Estimated by a model fitted to DFT

compound	case	functional	migration barrier [eV]
3C-SiC	substitutional F on the C sublattice diffusing with a C vacancy, q = -1	estimated r2SCAN	3.96